Machine-learning estimates, not calculations

Cu (100) covered by SrPd$_5$ (10$\bar{1}$0) by estimated r²SCAN+rVV10 -> work of separation 3.35 J/m²